## Ge2HgSe3 (No. 43)
ML-r²SCAN results
electron effective mass: 0.36 m_e